Estimates, from a fitted model

For each compound: ML-estimated melting point [K]; ML-estimated total thermal conductivity [W/(m K)]; ML-estimated formation enthalpy per atom [eV/atom]
SiPt3 = 1560, 5.4, -0.59
KBi(ZrSe3)2 = 1322, 0.78, -1.20
HgTe0.9S0.1 (F-43m, no. 216) = 896, 0.8, -0.15
Y2EuO4 = 2321, 2.9, -3.76
Al2Sn = 719, 69, 0.03
CaNa8O6 = 1268, 3.9, -1.71
Ag2V = 1336, 23, 0.16
Fe23Si6 = 1574, 21, -0.19
YbAl3Te6 = 1198, 1.0, -0.87
Ni4Pd4Ta = 1594, 46, -0.24
Mo6LuS8 = 1662, 2.3, -0.96
Fe2In2CaAs4 = 1227, 1.7, -0.43
O3TbY = 2466, 3.1, -3.89
MoBr6 = 447, 1.1, -0.53
Y2Sn (Pnma) = 2143, 3.0, -0.73
Mn2.4Ge1.6 = 1232, 5.8, -0.19
Ca3PBr3 = 1472, 2.1, -2.07
Ir3C = 2112, 29, -0.01
CdRb2Br4 = 776, 0.68, -1.67
Hf2In = 2069, 15, -0.29
TeCl2 (tellurium dichloride) = 481, 1.2, -0.51
K3PrF6 = 1280, 1.6, -3.53
ZnYb3Rb2H13 = 773, 2.1, -0.44
HgSnLi2Se4 = 978, 1.4, -0.74
Cr3SbTe3 = 1195, 2.2, -0.30
Sn3FeGd = 1180, 7.8, -0.42
Cr1.47Cu0.53Te2.1 = 1181, 2.6, -0.34
Mo2RhF12 = 619, 1.8, -2.33
Mg2Sm4SrP2O14 = 1909, 2.2, -3.47
LiSCN (lithium thiocyanate) = 554, 3.9, -0.39
CaV3O8 = 1511, 3.2, -2.67
BiLiH4 = 461, 2.1, 0.00